Learned estimates of DFT results for materials that may not exist (not first-principles results)

formula	symmetry	system	functional	result
Li₄Sn	No. 12	-	ML-DFT (r2SCAN)	bulk modulus 26 GPa
KGaO₂	No. 61	temperature: 300	ML-DFT (r2SCAN)	isotropic average of the lattice thermal conductivity tensor at 300 K without isotopic disorder (phonon Boltzmann equation, r2SCAN meta-GGA) 1.1 W/m·K